# Predictions of a model fitted to DFT for materials that may not exist (not first-principles results)

ML-r2SCAN+rVV10 run on (0001)-oriented CuBa2 surface (R-3m, no. 166) finished: work function = 2.72 eV
ML-r2SCAN+rVV10 run on (0001)-oriented Ca2PdZn surface (R3m, no. 160) finished: work function = 2.85 eV
ML-r2SCAN run on (110)-oriented ScNb2Mo surface (Immm, no. 71) finished: work function = 3.68 eV
ML-r2SCAN run on (001)-oriented Ta2SrIn surface (P4/mmm, no. 123) finished: work function = 2.42 eV
ML-r2SCAN run on SrRhO2 (Cmcm), (010) surface finished: work function = 1.98 eV
ML-r2SCAN run on (100)-oriented YCoNiGe2 surface (I-4m2, no. 119) finished: work function = 4.24 eV
ML-r2SCAN run on (12-1)-oriented Pt6Ge5 surface (P2_1/m, no. 11) finished: work function = 4.92 eV
ML-r2SCAN run on Sc2NiMo3AsRh3 (I4/mmm), (112) surface finished: work function = 3.96 eV
ML-r2SCAN+rVV10 run on LaSbOSe2 (P4/nmm), (112) surface finished: work function = 4.20 eV
ML-r2SCAN+rVV10 run on (110)-oriented ScPt8 surface (I4/mmm, no. 139) finished: work function = 5.46 eV
ML-r2SCAN run on Ta2VSi6 (C222), (201) surface finished: work function = 4.40 eV
ML-r2SCAN run on (001)-oriented Sr4CuSn8 surface (Pmm2, no. 25) finished: work function = 3.45 eV